README: all listed values are machine-learned estimates of what the stated method would give and should not be cited as calculations or measurements. Some random noise has been added.

Turning to monolayer MoS₂ containing an extra Nb atom on the monolayer and substitutional Cl on the S site as nearest neighbours, the estimated HSE06 neutral complex binding energy amounts to about 2.37 eV.
When Sn on Ge's site next to interstitial O in diamond-cubic Ge (Fd-3m) is treated with estimated HSE06, the binding energy E$_{b}$ (positive = bound) for neutral pair from neutral constituents is 0.1 eV.
The interstitial binding energy (relative to the existing neutral cluster and a distant neutral interstitial, positive if bound) that estimated HSE06 assigns to a single vanadium interstitial bound to a complex of one vacancy and two Si on adjoining lattice sites in Ge is 3.4 eV.
In the case of an overlayer of TiN(001) on TaN(001) (rock salt type) with O at 1/4 monolayer coverage at the buried interface (remark: not checked against measurements), the relaxed film-substrate work of separation from estimated r2SCAN is 1.2 J/m².
